ML-r2SCAN+U gives a (1 0 -1)-oriented surface of LiTi3O8 (space group C2/m, No. 12) (from the bulk band edges) an ionization potential of 6.97 eV. ML-r2SCAN with hybrid band edges gives the amorphous Hf0.7La0.3O2.2/GaN heterojunction (remark: a learned potential made the glass; this method failed a lab check) an electron barrier of 1.93 eV.